- In2Mn2Sn in Cmmm: ML-r2SCAN meta-GGA plasma frequency ωp 4.00 eV
- Pnnm FeP2 (101)/R-3m RbSmSe2 (11-20) interface: ML-r²SCAN+rVV10 (remark: this method failed a lab check) work of separation 0.91 J m-2
- Fm-3m K2O (111) deposited on R-3 Zn2SiO4 (21-31): ML-r²SCAN+rVV10 with HSE06 band edges valence band offset of K2O with respect to Zn2SiO4 2.29 eV
- β-Al0.5In0.5GaO3/β-Al1.25Ga0.75O3 on β-Al0.25In0.25Ga1.5O3(010): an ML model of a dielectric-dependent hybrid + spin-orbit coupling (remark: this method failed a lab check) valence band offset of β-Al0.5In0.5GaO3 with respect to β-Al1.25Ga0.75O3 0.26 eV
- KYMg3BeTe6 in Cm, (001) surface: ML-r2SCAN meta-GGA r²SCAN adsorption energy of O 0.77 eV
- trigonal ScZr2V3N3 in P-31m, #162: ML-r2SCAN meta-GGA plasma frequency ωp 2.77 eV
- molybdenum containing dissolved beryllium at 800 kelvin: ML-r2SCAN meta-GGA GB segregation free energy -1.33 eV
- rhombohedral Sr3Lu4O9 in R3, #146: ML-r²SCAN+rVV10 hole effective mass 3.3 mₑ
- amorphous Al50Mg43B7 oxide: ML-r²SCAN+rVV10 (remark: a learned potential made the glass) energy of formation from the elements -3.06 eV per atom
- monoclinic MgGeSiO5 in P21, #4: ML-r2SCAN meta-GGA shear modulus 70 GPa
- Fddd TiGe2(010) on P21/c As2Se3(010): ML-r²SCAN+rVV10 with HSE06 band edges (remark: this method failed a lab check) electron barrier height 1.08 eV
- hexagonal Tl3AsO4 in P63, #173, (11-20) surface plane, from the bulk band edges: ML-HSE06 hybrid DFT E_vac − E_VBM 5.81 eV
- orthorhombic Ta5V4P2 in Pmmn, #59, (010) surface plane: ML-r2SCAN meta-GGA specific surface energy 2.53 J m-2
- Ac3AlS6 in I-4: ML-r2SCAN meta-GGA high-frequency dielectric constant ε∞ (r2SCAN) 5.50
- orthorhombic La3As4 in Fdd2, #43: ML-r²SCAN+rVV10 estimated energy gap 0.00 eV
- F-43m AlAs (110) deposited on Fd-3m La2Zr2O7 (110): ML-r²SCAN+rVV10 with HSE06 band edges valence band offset of AlAs with respect to La2Zr2O7 2.84 eV